| formula | symmetry | system | method | ionization energy [eV] |
|---|---|---|---|---|
| Ca3Y2Sb4 | Pnma, orthorhombic | (101) surface plane, from the bulk band edges | ML-r2SCAN meta-GGA | 3.5 |
| Ga2GeAs2 | R3m | (11-20) surface, from the bulk band edges | ML-HSE06 hybrid DFT | 5.0 |